Estimates, from a fitted model

Example 2.3. monoclinic NaZn₄(GaO₃)₃ (P2/c, monoclinic) has an ML-estimated band gap of 3.05 electron volts.
The ML-estimated band gap shown by Ag₃PSe₃ is 2.00 electron-volts.
The tabulated ML-estimated band-gap energy of AgHg₃PO₆ is 2.6 eV.
The ML-estimated fundamental band gap of orthorhombic EuV₀.₅Ta₀.₅TiO₆ (space group Pnma, orthorhombic) is 3.30 eV (room temperature).
In Sm₆ZnTe₁₀, ML-estimated band gap is 0.69 eV.
# room-temperature ML-estimated energy gap for KNbP1.88As0.12O8 (P21/c)
value = '3.64 electron-volts'
Short answer: ML-estimated energy gap of LiYB₂S₅ is 2.8 electron volts.
In FeCl1.99Br0.01, ML-estimated band gap is 3.82 eV.
Update: ZnSiAs0.8P1.2 (I-42d) ML-estimated band gap is 1.90 eV.
The ML-estimated band gap energy of Cd₀.₉₇Ni₀.₀₃S has a value of 2.5 electronvolts.
As₁.₈Ta₀.₂O₅ has an ML-estimated band gap of 3.83 eV.
Actually the ML-estimated band gap of EuHBr₀.₈Cl₀.₂ is 1.93 electron-volts.
By comparison, the ML-estimated band-gap energy of SiSe is 1.41 electron-volts.
Re: ML-estimated bandgap of Rb4Sn3PbI12
It's 1.11 electron-volts.
The ML-estimated bandgap of Sr2In2Se5 equals 2.57 eV.
Take the ML-estimated band gap of Tm₃Ag₁₀Sb₃S₁₅ to be 1.6 eV.